# Neural-network predictions (not first-principles results)

We ran ML-r2SCAN on a (101)-oriented ThRu2S2 surface (Fddd, no. 70) and found that its vacuum work function is 4.04 eV. When a (10-14)-oriented Hf2PSe surface (R-3m, no. 166) is calculated with an ML model of the study of adsorption in HSE06+D4 (starting from r²SCAN's structures), the CO adsorption energy (HSE06+D4) is -1.33 eV. When Mg4Mn4Ge3B6O23 (P21) is calculated with ML-PBEsol+U, the static dielectric constant ε_0 is 8.9. When a (110)-oriented BaPtGa3 surface (I4mm, no. 107) is calculated with ML-rev-vdW-DF2, the vacuum work function is 3.47 eV.